Surrogate-model predictions

Task: estimate the surrogate HSE06 result for a complex of a beryllium atom occupying a carbon site and interstitial copper in 3C-SiC.
Answer: binding energy at E_F = the valence band's top 0.9 eV

Q: What does ML-HSE06 give for substitutional K on the Al site and one Ag atom in place of a host Al atom on neighbouring sites in θ-Al2O3 (remark: shallow levels aren't counted)?
A: The transition level above valence band (+1/0) is 0.54 eV.

Task: estimate the estimated r2SCAN result for Ni_int^+1 in HfO2 (monoclinic).
Answer: migration barrier 2.64 eV

Q: What does ML-predicted HSE06 give for Ta in place of one Ga atom next to a Mn atom at an interstitial site in wurtzite GaN (P63mc)?
A: The complex binding energy, Ta_Ga(0) + Mn_i(0) → Ta_Ga–Mn_i(0) is 0.94 eV.

Task: estimate the ML-r2SCAN result for As(i) with charge +3 in ZrO2 (P42/nmc) (tetragonal).
Answer: migration barrier 1.91 eV